Formula, Symmetry, Case, Functional, Result
Ca7Ag8Cr(AsO4)8, "P1, #1", -, ML-HSE06, estimated band gap 2.21 eV
Pnma YAlO3(001) on Pnma K2SO4(001), -, -, ML-r2SCAN+rVV10 with HSE06 band edges, valence offset (film less substrate) 1.63 eV
Cs8NaYZr3As8, "P222, #16", "Cs–Y exchange defect, charge: 0", ML-r2SCAN+rVV10, energy to exchange two nearby atoms 1.73 eV
VP4 on InAlAs2(001), -, -, ML-r²SCAN, interface energy 1.05 J/m²